These calculated values have been blurred a little, so none is exact

## rutile (TiO2), complex of Mg replacing a Ti atom and a Mg atom occupying a Ti site
approximate HSE06 results
remark: sensitive to the host's soft mode; Mg_Ti–Mg_Ti(-4) may not be converged
binding energy with the Fermi level at mid-gap: 0.17 eV

## A-type La2O3, F_O-Zr_La pair
approximate HSE06 results
remark: a level of Zr_La(0) may be missing
pair binding energy (F_O(+1) + Zr_La(0) → F_O–Zr_La(+1)): 0.13 eV

## β-Si3N4, Ge(i) with charge +2
approximate r2SCAN results
migration barrier (along [0 0 1]): 0.24 eV

## SiGe, ordered as zinc blende (the real alloy is random), P in place of one Si atom next to the Si vacancy
approximate HSE06 results
remark: P_Si–v_Si(+1) can rearrange into a lower defect; P_Si–v_Si can rearrange into a lower defect
+1/0 thermodynamic level (from VBM): 0.11 eV

## wurtzite ZnO (space group P63mc), Li on Zn's site next to a vacancy of Zn
approximate HSE06 results
remark: Li_Zn–v_Zn(+1) can rearrange into a lower defect; a level of Li_Zn(0) may be missing; Li_Zn probably holds its hole too weakly here
binding energy (positive if they attract) (Li_Zn(0) + v_Zn(+1) → Li_Zn–v_Zn(+1)): 0.54 eV

## wurtzite AlN, nearest-neighbor pair of scandium on the aluminum site and germanium on the aluminum site
approximate HSE06 results
charge-conserving binding energy for Ge_Al(-1) + Sc_Al(0) → Ge_Al–Sc_Al(-1): 0.06 eV

## theta-Al2O3, H atom at an interstitial site beside Si substituting for Al
approximate HSE06 results
+2/0 level relative to the VBM: 3.64 eV

## bixbyite In2O3 (space group Ia-3), C on O's site next to Zr on In's site
approximate HSE06 results
binding energy (positive if they attract) (C_O(+2) + Zr_In(+1) + 3 e⁻ → C_O–Zr_In(0)): -0.24 eV

## 4H-SiC (space group P63mc), C in place of one Si atom paired with a vacancy on the Si site
approximate HSE06 results
remark: C_Si–v_Si can rearrange into a lower defect; v_Si can rearrange into a lower defect
association energy for C_Si(0) + v_Si(0) → C_Si–v_Si(0): 0.66 eV

## rhombohedral LaAlO3 (space group R-3c), F on O's site next to a vacancy of O
approximate HSE06 results
thermodynamic +3/+2 level above the valence band: 3.53 eV

## HfZrO4, interstitial Mn with charge +3, ordered ferroelectric, unpaired electrons: 4
approximate HSE06 results
kinetic barrier to long-range diffusion (along [1 0 0]): 2.12 eV

## wurtzite GaN (space group P63mc), substitutional F on the N sublattice next to S at a N site
approximate HSE06 results
binding energy (positive if they attract) (F_N(+2) + S_N(+1) → F_N–S_N(+3)): -0.28 eV